Machine-learning estimates, not calculations

When Pm-3n V3Sb(111) on R-3m NaYS2(0001) is calculated with estimated r2SCAN+rVV10 (remark: this method failed a lab check: work of separation), the ideal work of separation (W_sep) is 1.24 J m-2.
When a film of BaTiO₃(110) (P4mm) on YNiSb(110) (F-43m) is calculated with estimated r2SCAN+rVV10, the ideal work of separation (W_sep) is 1.69 J m-2.